# Values estimated by a neural network for known or invented materials

With ML-r2SCAN+rVV10, we obtain for OSb₂Te₂ (R3̄m, no. 166) a net magnetic moment μ of 0.000 μ_B/atom.

Calculations on InCO3 (R3c) with ML-DFT-r2SCAN yield a maximum harvesting FOM (e31,f)²/(ε_0ε_r) of 5.38 GPa.

With ML-DFT-r2SCAN, we obtain for LuPt₂Si₂ (P4/nmm, no. 129) a spectral reflectance R(λ) at 550 nm of 42.0 %.

Calculations on AgAlS₃₀Sc₇Si₇Tl₇ (P2₁, no. 4) with ML-DFT-r2SCAN yield a zero-point vibrational energy of 42.5 meV atom⁻¹.

Calculations on Cu₁₁Ti₄Zn (P4mm, no. 99) with ML-DFT-r2SCAN yield a minimum unscreened plasma energy over polarizations of 2.13 eV.

Calculations on Cu₈Ru₃Y (R3m, no. 160) with ML-DFT-r2SCAN yield a Debye characteristic temperature of 374 K.

With ML-DFT-r2SCAN, we obtain for AuCuMg₃Y₃Zn (P6̄, no. 174) a mass density of 5.55 g/cc.

Calculations on Pm-3m YMg(100) on I4/mmm K2MgH4(001) with ML-r2SCAN+rVV10 yield a dipole potential step across the interface of 2.50 eV.

Calculations on Ca₃F₂₄FeInMn₃ (P4̄, no. 81) with ML-r2SCAN+U and HSE06 yield a frequency of the highest polar LO mode of 726 cm^-1.

Calculations on CrMg12 (I4/mmm) with ML-DFT-r2SCAN yield a longitudinal speed of sound of 6.27 km/s.

Calculations on O₄PSrTl (P2₁/m, no. 11) with ML-r2SCAN shifted to the HSE06 gap yield a n(589 nm) of 1.85.

With ML-DFT-r2SCAN, we obtain for BaBe₁₇Ir₂Sn₂ (P4̄m2, no. 115) a universal anisotropy factor AU of 0.184.

With ML-DFT-HSE06, we obtain for GaLiS₄Si (Imma, no. 74) a net magnetic moment μ of 0.000 μ_B/atom.

Calculations on Sr7GeN6 (Pbcn) with ML-r2SCAN shifted to the HSE06 gap yield a refractive index nc at 589 nm of 2.56.

With ML-DFT-r2SCAN, we obtain for BaF₁₂PbPt₂ (R3̄m, no. 166) an estimated minimum direct band gap with spin-orbit coupling of 2.67 eV.

With ML-r2SCAN+U, we obtain for K4WO4 (P-1) an estimated lowest direct bandgap of 1.74 eV.